Q: What does ML-HSE06 + SOC give for InAs/Al0.1875Ga0.8125As on InP(001) (remark: this method failed a lab check)?
A: The VBM of InAs relative to Al0.1875Ga0.8125As is 0.08 eV.

Task: estimate the ML-HSE06 + SOC result for CdS/MgS0.625Se0.0625Te0.3125 on InP(001) (remark: this method failed a lab check).
Answer: VBM of CdS relative to MgS0.625Se0.0625Te0.3125 -0.57 eV

Q: What does ML-HSE06 + SOC give for the interface of GaAs0.5Sb0.5 with GaAs0.1875Sb0.8125 grown on In0.5625Al0.4375P(001) (remark: this method failed a lab check)?
A: The VBM of GaAs0.5Sb0.5 relative to GaAs0.1875Sb0.8125 is -0.34 eV.

Q: What does ML-HSE06 + SOC give for In0.5625Al0.3125Ga0.125P/In0.375Ga0.625P on InP(001) (remark: this method failed a lab check)?
A: The VBM of In0.5625Al0.3125Ga0.125P relative to In0.375Ga0.625P is -0.26 eV.

Task: estimate the ML-HSE06 + SOC result for the interface of Rh0.25Ga0.75 with Si grown on Si(110) (remark: this method failed a lab check).
Answer: VBM of Rh0.25Ga0.75 relative to Si 0.48 eV

Task: estimate the ML-HSE06 + SOC result for the interface of InP with In0.5625Al0.4375As grown on GaSb(001) (remark: this method failed a lab check).
Answer: VBM of InP relative to In0.5625Al0.4375As -0.15 eV

Task: estimate the ML-HSE06 + SOC result for In0.125Al0.8125Ga0.0625N/AlN on ZnO(10−10) (remark: this method failed a lab check).
Answer: VBM of In0.125Al0.8125Ga0.0625N relative to AlN 0.14 eV

Task: estimate the ML-HSE06 + SOC result for the interface of In0.375Al0.625As0.625P0.375 with In0.125Al0.0625Ga0.8125As0.3125P0.6875 grown on AlAs0.875Sb0.125(001) (remark: this method failed a lab check).
Answer: VBM of In0.375Al0.625As0.625P0.375 relative to In0.125Al0.0625Ga0.8125As0.3125P0.6875 -0.28 eV

Task: estimate the ML-HSE06 + SOC result for the interface of Al0.0625Ga0.9375As0.5625Sb0.4375 with In0.9375Ga0.0625P grown on InP(001) (remark: this method failed a lab check).
Answer: VBM of Al0.0625Ga0.9375As0.5625Sb0.4375 relative to In0.9375Ga0.0625P 0.75 eV

Task: estimate the ML-HSE06 + SOC result for the interface of InP with Al0.8125Ga0.1875As grown on GaAs(001) (remark: this method failed a lab check).
Answer: VBM of InP relative to Al0.8125Ga0.1875As 0.15 eV

Task: estimate the ML-HSE06 + SOC result for Al0.875Ga0.125N/In0.25Al0.125Ga0.625N on AlN(0001) (remark: this method failed a lab check).
Answer: VBM of Al0.875Ga0.125N relative to In0.25Al0.125Ga0.625N -1.04 eV

Task: estimate the ML-HSE06 + SOC result for Al0.5625Ga0.4375As0.875P0.125/In0.875Al0.125P on GaAs(001) (remark: this method failed a lab check).
Answer: VBM of Al0.5625Ga0.4375As0.875P0.125 relative to In0.875Al0.125P 0.07 eV

Task: estimate the ML-HSE06 + SOC result for the interface of In0.5625Ga0.4375P with AlAs0.9375P0.0625 grown on GaAs(001) (remark: this method failed a lab check).
Answer: VBM of In0.5625Ga0.4375P relative to AlAs0.9375P0.0625 0.13 eV

Q: What does ML-HSE06 + SOC give for the interface of Si0.09375Ge0.90625 with Al0.75Ga0.25As grown on GaAs(001) (remark: this method failed a lab check)?
A: The VBM of Si0.09375Ge0.90625 relative to Al0.75Ga0.25As is 1.01 eV.

Task: estimate the ML-HSE06 + SOC result for In0.3125Ga0.6875As0.1875Sb0.8125/Al0.0625Ga0.9375Sb on MgSe(001) (remark: this method failed a lab check).
Answer: VBM of In0.3125Ga0.6875As0.1875Sb0.8125 relative to Al0.0625Ga0.9375Sb 0.02 eV

Q: What does ML-HSE06 + SOC give for the interface of Al0.25Ga0.75As0.5P0.5 with In0.25Al0.75As0.3125P0.6875 grown on GaAs(110) (remark: this method failed a lab check)?
A: The VBM of Al0.25Ga0.75As0.5P0.5 relative to In0.25Al0.75As0.3125P0.6875 is 0.39 eV.

Q: What does ML-HSE06 + SOC give for the interface of Si0.625Ge0.375 with Si0.8125Ge0.1875 grown on Si0.25Ge0.75(001) (remark: this method failed a lab check)?
A: The VBM of Si0.625Ge0.375 relative to Si0.8125Ge0.1875 is 0.09 eV.

Q: What does ML-HSE06 + SOC give for the interface of Al0.3125Ga0.6875As0.75P0.25 with Al0.625Ga0.375As0.4375P0.5625 grown on GaAs(001) (remark: this method failed a lab check)?
A: The VBM of Al0.3125Ga0.6875As0.75P0.25 relative to Al0.625Ga0.375As0.4375P0.5625 is 0.28 eV.

Task: estimate the ML-HSE06 + SOC result for the interface of Si0.53125Ge0.375Sn0.09375 with Al0.1875Ga0.8125As grown on GaAs(110) (remark: this method failed a lab check).
Answer: VBM of Si0.53125Ge0.375Sn0.09375 relative to Al0.1875Ga0.8125As 0.42 eV

Task: estimate the ML-HSE06 + SOC result for the interface of Ge0.875Sn0.125 with Si0.96875Ge0.03125 grown on Si0.90625Ge0.09375(001) (remark: this method failed a lab check).
Answer: VBM of Ge0.875Sn0.125 relative to Si0.96875Ge0.03125 1.25 eV

Task: estimate the ML-HSE06 + SOC result for the interface of In0.25Al0.75P with Hg0.1875Zn0.1875Mg0.625S grown on Al0.5Ga0.5P(001) (remark: this method failed a lab check).
Answer: VBM of In0.25Al0.75P relative to Hg0.1875Zn0.1875Mg0.625S 1.01 eV

Q: What does ML-HSE06 + SOC give for the interface of In0.3125Ga0.6875As0.1875P0.8125 with Si grown on Si0.25Ge0.75(001) (remark: this method failed a lab check)?
A: The VBM of In0.3125Ga0.6875As0.1875P0.8125 relative to Si is -0.14 eV.

Task: estimate the ML-HSE06 + SOC result for the interface of Zn0.75Mg0.25S0.5Se0.5 with AlAs grown on GaAs(001) (remark: this method failed a lab check).
Answer: VBM of Zn0.75Mg0.25S0.5Se0.5 relative to AlAs -0.95 eV

Q: What does ML-HSE06 + SOC give for In0.6875Ga0.3125As/Zn0.75Mg0.25Se on Zn0.875Cd0.125Se(001) (remark: this method failed a lab check)?
A: The VBM of In0.6875Ga0.3125As relative to Zn0.75Mg0.25Se is 1.30 eV.